Task: estimate the ML-r2SCAN shifted to the HSE06 gap result for Na6Li3Al3In4P10 [P1, No. 1].
Answer: optical absorption edge at 10 μm⁻¹ (direct transitions only) 2.9 eV

Task: estimate the ML-r2SCAN shifted to the HSE06 gap result for ordered In0.75Sc0.25N [Cm, No. 8].
Answer: optical absorption edge at 10 μm⁻¹ (direct transitions only) 2.9 eV

Q: What does ML-r2SCAN+rVV10 shifted to the HSE06 gap give for RbLaSnO4 [P21/m, No. 11]?
A: The optical absorption edge at 10 μm⁻¹ (direct transitions only) is 5.5 eV.

Q: What does ML-r2SCAN shifted to the HSE06 gap give for Ca9Zn3Cd4S16 [P3m1]?
A: The optical absorption edge at 10 μm⁻¹ (direct transitions only) is 4.1 eV.

Task: estimate the ML-r2SCAN shifted to the HSE06 gap result for YO(OH) [P21/m, No. 11].
Answer: optical absorption edge at 10 μm⁻¹ (direct transitions only) 6.8 eV

Task: estimate the ML-r2SCAN+rVV10 shifted to the HSE06 gap result for Rb6IBr5 [C2/m, No. 12].
Answer: optical absorption edge at 10 μm⁻¹ (direct transitions only) 6.1 eV

Task: estimate the ML-r2SCAN+rVV10 shifted to the HSE06 gap result for Tl3YU2Te6 [C2/m, No. 12].
Answer: optical absorption edge at 10 μm⁻¹ (direct transitions only) 1.8 eV

Task: estimate the ML-r2SCAN shifted to the HSE06 gap result for Cs2V2TeWO12 [P21/c, No. 14].
Answer: optical absorption edge at 10 μm⁻¹ (direct transitions only) 4.3 eV

Task: estimate the ML-r2SCAN+U shifted to the HSE06 gap result for CaFe(SO4)F [C2/c].
Answer: optical absorption edge at 10 μm⁻¹ (direct transitions only) 5.2 eV

Task: estimate the ML-r2SCAN+rVV10 shifted to the HSE06 gap result for Tl2Si2S5 [C2/c, No. 15].
Answer: optical absorption edge at 10 μm⁻¹ (direct transitions only) 3.8 eV

Task: estimate the ML-r2SCAN+rVV10 shifted to the HSE06 gap result for Cd2Ge3S8 [C2/m].
Answer: optical absorption edge at 10 μm⁻¹ (direct transitions only) 3.0 eV

Q: What does ML-r2SCAN shifted to the HSE06 gap give for Li2GaAlO4 [Pmn21]?
A: The optical absorption edge at 10 μm⁻¹ (direct transitions only) is 6.6 eV.

Q: What does ML-r2SCAN+rVV10 shifted to the HSE06 gap give for TlAlBr4 [P21/c, No. 14]?
A: The optical absorption edge at 10 μm⁻¹ (direct transitions only) is 5.4 eV.

Task: estimate the ML-r2SCAN+rVV10 shifted to the HSE06 gap result for Rb2ReBr2I4 [I4/mmm].
Answer: optical absorption edge at 10 μm⁻¹ (direct transitions only) 2.7 eV

Task: estimate the ML-r2SCAN shifted to the HSE06 gap result for Na5CuO2Se [P4/mmm, No. 123].
Answer: optical absorption edge at 10 μm⁻¹ (direct transitions only) 4.3 eV

Q: What does ML-r2SCAN+rVV10 shifted to the HSE06 gap give for K5SrTaP4 [Cc, No. 9]?
A: The optical absorption edge at 10 μm⁻¹ (direct transitions only) is 2.5 eV.

Task: estimate the ML-r2SCAN shifted to the HSE06 gap+SOC result for Ca8As5At [I-4, No. 82].
Answer: optical absorption edge at 10 μm⁻¹ (direct transitions only) 2.4 eV

Task: estimate the ML-r2SCAN shifted to the HSE06 gap result for Ag3SbS4 [P4122].
Answer: optical absorption edge at 10 μm⁻¹ (direct transitions only) 2.0 eV

Q: What does ML-r2SCAN+rVV10 shifted to the HSE06 gap give for ZnIn2Se4 [I-42m, No. 121]?
A: The optical absorption edge at 10 μm⁻¹ (direct transitions only) is 2.9 eV.

Q: What does ML-r2SCAN+rVV10 shifted to the HSE06 gap give for K2TlGe3F3 [Cmmm]?
A: The optical absorption edge at 10 μm⁻¹ (direct transitions only) is 1.8 eV.

Task: estimate the ML-r2SCAN+rVV10 shifted to the HSE06 gap result for HgRhSiO4(OH) [Pnma].
Answer: optical absorption edge at 10 μm⁻¹ (direct transitions only) 3.6 eV

Q: What does ML-r2SCAN shifted to the HSE06 gap+SOC give for Sr4CaMg3Bi4S2 [Cc, No. 9]?
A: The optical absorption edge at 10 μm⁻¹ (direct transitions only) is 2.0 eV.

Task: estimate the ML-r2SCAN+rVV10 shifted to the HSE06 gap result for KSrScBr6 [P-31c, No. 163].
Answer: optical absorption edge at 10 μm⁻¹ (direct transitions only) 4.9 eV

Q: What does ML-r2SCAN shifted to the HSE06 gap give for Cs2TlLuF6 [Fm-3m, No. 225]?
A: The optical absorption edge at 10 μm⁻¹ (direct transitions only) is 6.4 eV.

Task: estimate the ML-r2SCAN shifted to the HSE06 gap result for Ca2Cu(W2S4F2)(WS3)2 [Pmn21, No. 31].
Answer: optical absorption edge at 10 μm⁻¹ (direct transitions only) 2.1 eV

Q: What does ML-r2SCAN+U shifted to the HSE06 gap give for BaFe2In8O15 [Cmc21, No. 36]?
A: The optical absorption edge at 10 μm⁻¹ (direct transitions only) is 4.1 eV.

Q: What does ML-r2SCAN+rVV10 shifted to the HSE06 gap give for SrGd3H7S5O4 [C2, No. 5]?
A: The optical absorption edge at 10 μm⁻¹ (direct transitions only) is 4.4 eV.

Q: What does ML-r2SCAN shifted to the HSE06 gap give for LaCuP3 [P21/c, No. 14]?
A: The optical absorption edge at 10 μm⁻¹ (direct transitions only) is 1.7 eV.

Q: What does ML-r2SCAN shifted to the HSE06 gap give for LiSrBS3 [Pnma, No. 62]?
A: The optical absorption edge at 10 μm⁻¹ (direct transitions only) is 4.3 eV.

Q: What does ML-r2SCAN shifted to the HSE06 gap give for SrCaH4 [Pnma]?
A: The optical absorption edge at 10 μm⁻¹ (direct transitions only) is 4.6 eV.

Task: estimate the ML-r2SCAN shifted to the HSE06 gap result for Ac7Nb3W4O30 [P-1, No. 2].
Answer: optical absorption edge at 10 μm⁻¹ (direct transitions only) 5.1 eV

Q: What does ML-r2SCAN+rVV10 shifted to the HSE06 gap give for Ba2ZnSnS4 [I-4, No. 82]?
A: The optical absorption edge at 10 μm⁻¹ (direct transitions only) is 2.6 eV.